Machine-learning estimates, not calculations

formula & method & remark & work of separation [J/m²] \\
\hline
rhombohedral PtTe (0001) deposited on hexagonal Tm (0001) & estimated r2SCAN+rVV10 & - & 2.5 \\
NaCl-type InTe (100) deposited on orthorhombic YCuS$_2$ (100) & estimated r2SCAN+rVV10 & this method failed a lab check: work of separation & 0.5 \\
Fdd2 Y3Ge5(010) on R-3c Ti2O3(11-20) & estimated r2SCAN+rVV10 & - & 1.3 \\
hexagonal Ru (10$\bar{1}$0) deposited on cubic HfB$_{12}$ (100) & estimated r2SCAN+rVV10 & - & 5 \\